Estimates, from a fitted model

For each compound: ML-estimated volume per atom [Å³]; ML-estimated Debye temperature Θ_D [K]; ML-estimated bulk modulus [GPa]
H5AuC6Cs2Br2O | 17.95 150 12.0
PrAs2AgSe6 | 25.0 190 37.6
KBiC4O8 (Cmcm, #63) | 13.96 260 27.1
Li2Pt0.97Pd0.03 | 13.47 300 73
FeSBr7 | 31.7 120 10.4
Na2Sr7Ga6F34 | 13.54 340 59
GdPdSe (P-62m, #189) | 21.0 200 86
Ga0.11Al0.89Ru | 13.37 480 212